# Machine-learning estimates (not first-principles results)

ML-r2SCAN+rVV10 shifted to the HSE06 gap run on monoclinic C22H18N2O4 (space group C2/c) finished: birefringence at 589 nm = 0.5
ML-r2SCAN+U shifted to the HSE06 gap run on monoclinic CoO8Te3Zn (space group C2) finished: birefringence at 589 nm = 0.13
ML-r2SCAN shifted to the HSE06 gap run on Cs3LiGe3Te8 (space group R-3m) finished: birefringence at 589 nm = 0.5
ML-r2SCAN shifted to the HSE06 gap run on orthorhombic GaIrS3 (space group Cmce) finished: birefringence at 589 nm = 0.4
ML-r2SCAN+rVV10 shifted to the HSE06 gap run on rhombohedral B3Ba2Fr10O10SbTe2 (space group R3m) finished: birefringence at 589 nm = 0.06
ML-r2SCAN shifted to the HSE06 gap run on tetragonal Cl2F5Rb3Zn2 (space group I4/mmm) finished: birefringence at 589 nm = 0.03
ML-r2SCAN+rVV10 shifted to the HSE06 gap run on monoclinic BaGeTe3 (space group P21/c) finished: birefringence at 589 nm = 0.6
ML-r2SCAN shifted to the HSE06 gap run on trigonal F6IrMgNa (space group P-31c) finished: birefringence at 589 nm = 0.03